Estimated by a model fitted to DFT

CoB(001)/rhombohedral Al2O3(01-12) interface by ML-predicted r2SCAN+rVV10 (remark: this method failed a lab check: work of separation) -> ideal work of separation (W_sep) 1.7 J/m2
Li(110)/Ni(100) interface by ML-predicted r2SCAN+rVV10 -> ideal work of separation (W_sep) 2.5 J/m2